Surrogate-model predictions for materials that may not exist.

Calculations on a TiN(110) contact to single-layer GaS with ML-r²SCAN+rVV10 with HSE06 band edges (remark: this method failed a lab check) yield a Schottky barrier Φ_n of 0.9 eV.
With ML-r²SCAN with HSE06 band edges, we obtain for the S vacancy (V_S) in C10H18OS4 (No. 4) (at the chemical potential limit most favorable to the defect) (remark: further charges may be stable) a formation energy with the Fermi level at midgap of 0.6 eV.
With ML-DFT-r2SCAN, we obtain for La3Cu2Sb4 (No. 12) a plasma frequency of 2.6 eV.
With ML-DFT-r2SCAN, we obtain for Sn2TaN3 (No. 13) an ε(0) of 46.
With an ML model of a dielectric-dependent hybrid + spin-orbit coupling, we obtain for K0.5Na0.5NbO3/PbGeO3 on K0.5Na0.5NbO3(001) (remark: this method failed a lab check) a barrier height for electrons going from the first layer to the second layer of -1.4 eV.
Calculations on C on As's site in SrAs (P-62m) with ML-r²SCAN+rVV10 with HSE06 band edges (remark: further charges may be stable) yield an ε(0/1-) − E_v of 0.8 eV.
Calculations on Y3Mg2Pt3 (No. 193) with ML-r²SCAN+rVV10 yield a compression modulus of 94 GPa.
With ML-r²SCAN+rVV10, we obtain for a film of D022 NbGa3(101) on orthorhombic TiSi(110) (remark: this method failed a lab check) an ideal work of separation (W_sep) of 2.7 J/m2.
Calculations on calcium in tantalum at 750 K with ML-DFT-r2SCAN yield a ΔG_seg at grain boundaries of -1.2 eV.
With ML-r²SCAN+rVV10, we obtain for an ordered YSb0.75As0.25(221) slab (No. 65) a surface energy per unit area of 0.8 J/m2.
With ML-DFT-r2SCAN, we obtain for a LaAu5(10-10) slab (No. 191) a work function Φ of 4.1 eV.
Calculations on MgRuAl (No. 28) with ML-DFT-r2SCAN yield a compression modulus of 121 GPa.